Estimates, from a fitted model

For each compound: ML-estimated volume per atom [Å³]; ML-estimated thermal conductivity λ [W m⁻¹ K⁻¹]
Sn$_{3}$Ce$_{5}$I is 30.8, 0.97
P$_{2}$Se$_{2}$O$_{3}$ is 20.8, 3.21
Bi$_{0.47}$Dy$_{0.53}$VO$_{4}$ is 13.78, 2.30
Lu$_{9}$K$_{3}$Ge$_{4}$S$_{23}$ is 22.5, 1.43
Sr$_{6}$SiMo$_{3}$O$_{10}$ is 14.78, 2.15
RhNaSrO$_{3}$ is 12.73, 2.51
CsTeH$_{2}$F$_{5}$ is 16.64, 0.65
Ir$_{3}$P$_{8}$O$_{8}$ is 13.90, 10.6
Hf0.6Ce0.4O2 is 12.72, 5.1
AgZr$_{6}$Tl$_{5}$S$_{27}$ is 23.7, 1.16
Ba0.2Ca0.8ZrO3 is 13.34, 3.10
Zn$_{0.7}$Ga$_{0.85}$P$_{0.3}$S$_{0.15}$ is 18.99, 3.95
PtAu2 is 16.20, 186
K2CrI5O15 is 15.91, 1.04
CaC$_{2}$N$_{2}$O$_{2}$ is 11.25, 4.41
Lu$_{2}$Ba$_{3}$TeO$_{9}$ is 14.84, 2.93